Estimates, from a fitted model

# ML-estimated band gap [eV]; ML-estimated thermal conductivity [W/(cm K)]; ML-estimated Debye temperature [K]; ML-estimated high-frequency dielectric constant
As4Cu2Se11Te: 1.2, 0.010, 180, 11.8
CsGaSeTe: 2.2, 0.009, 130, 4.85
Sr4Lu2Mn8O23: 1.5, 0.023, 510, 5.9
BaCuSb0.85Mn0.15Se3: 1.3, 0.0066, 190, 8.2
Cs3Sb1.61Bi0.39Br9: 2.4, 0.0027, 130, 4.42
Cl9Cs3Pr2: 6.5, 0.0061, 170, 2.85
SiS1.22Se0.78: 2.8, 0.051, 190, 4.48
Cd0.37Mg0.63Te: 2.6, 0.020, 180, 5.6
Cu0.15Ru0.85S1.96: 0.73, 0.072, 420, 14.4
AgAl13Ge3S26: 3.1, 0.017, 350, 5.0
Nd3Mg0.5Si0.3Se0.7S7: 2.2, 0.010, 290, 6.6
KFe2Bi0.94Y0.06O5: 1.9, 0.028, 360, 5.4
Ca2O5Sb2: 3.4, 0.028, 300, 3.81
BaSe0.05S0.95 (Fm-3m): 3.7, 0.037, 240, 4.41
TlInTe1.96Se0.04: 0.73, 0.0043, 140, 11.6
BaGe2O5: 4.5, 0.029, 390, 3.26
GdFe3B3.8Lu0.2O12: 2.6, 0.054, 530, 4.10
CsSi2N3: 4.8, 0.10, 570, 4.13
Ga2MgTe4: 1.8, 0.021, 190, 7.7
InKO2: 3.8, 0.059, 420, 3.53
AsF3O4Sn3: 3.4, 0.014, 230, 3.82
O3SmTb: 5.0, 0.020, 400, 4.15
Br6HfRb2: 4.0, 0.0060, 130, 3.14
PbSe6Te10: 0.69, 0.0067, 160, 19.3